Predictions of a model fitted to DFT for possibly hypothetical materials (not first-principles results):

K2SeAs (space group Cmcm, no. 63) by ML-r2SCAN+rVV10 shifted to the HSE06 gap -> limiting efficiency of a 0.5-micrometre-thick solar cell based on the direct absorption spectrum 22.8 %
Mg6ScZn2SnIr7 (space group P4/mmm, no. 123) by ML-r2SCAN -> B/G 1.87